Estimates, from a fitted model

Just to confirm, the room-temperature ML-estimated smallest direct gap of Ca$_{0.19}$Cr$_{0.0842}$Fe$_{2.7208}$O$_{4}$ (calcium chromium iron oxide) is 1.85 eV.
Just to confirm, the room-temperature ML-estimated band gap of C2/m Tm3Se2NO is 2.38 eV.
Just to confirm, the room-temperature ML-estimated volume per atom of TlNb$_{6}$I$_{11}$ (thallium niobium iodide) is 31 Å³.
Just to confirm, the room-temperature ML-estimated bulk modulus K of HfC$_{3}$ (hafnium carbide) is 210 GPa.
Just to confirm, the room-temperature ML-estimated band gap of Cs$_{2}$SeBr$_{4}$I$_{2}$ is 1.58 eV.
Just to confirm, the room-temperature ML-estimated band gap of SiSe$_{0.4}$S$_{0.6}$ is 1.69 eV.
Just to confirm, the room-temperature ML-estimated tensile modulus of Ba$_{0.42}$Ni$_{4}$Sb$_{3.51}$Sn$_{8.49}$ (Im$\bar{3}$, no. 204) is 100 GPa.
Just to confirm, the room-temperature ML-estimated band gap of AgBi2S3F is 0.82 eV.
Just to confirm, the room-temperature ML-estimated shear modulus G of BaMn$_{3}$O$_{4}$ (barium manganese oxide) is 47 GPa.
Just to confirm, the room-temperature ML-estimated shear wave velocity of Mo$_{2}$O (molybdenum oxide) is 3.20 km/s.
Just to confirm, the room-temperature ML-estimated Poisson ratio of PdMnSi (palladium manganese silicide) is 0.33.
Just to confirm, the room-temperature ML-estimated formation energy of KBrF2 is -1.76 eV/atom.
Just to confirm, the room-temperature ML-estimated band gap of BaPt(IO$_{3}$)$_{4}$ is 1.71 eV.
Just to confirm, the room-temperature ML-estimated thermal conductivity of CsVN$_{2}$ (cesium vanadium nitride) is 7.2 W m⁻¹ K⁻¹.
Just to confirm, the room-temperature ML-estimated band gap of SrCu$_{0.15}$Ag$_{0.85}$P (strontium copper silver phosphide) is 1.18 eV.
Just to confirm, the room-temperature ML-estimated Debye temperature of the Nb-Al-Fe compound NbAlFe$_{2}$ [Fm$\bar{3}$m, no. 225] is 454 K.